Calculated results with some random noise added

When the complex formed by Ta replacing Hf and an interstitial H atom in Hf1 O2 [Pca2_1] is calculated with approximate HSE, the transition level ε(-2/-3) measured from the VBM is 5.04 eV.